Estimated by a model fitted to DFT

[ML-estimated hybrid DFT (HSE06)] monoclinic ZrO2, Cr interstitial complexed with As at the O position: pair binding energy (> 0 is attractive) for Fermi energy at mid-gap = 1.31 eV
[estimated hybrid DFT (HSE06)] θ-Al2O3, vacancy-assisted diffusion of substitutional Re on Al sites, q=-1: migration barrier = 3.17 eV